Learned estimates of DFT results (not simulated directly):

ML-r2SCAN run on SrLi2Si2 (I4/mmm), (101) surface finished: work function = 2.25 eV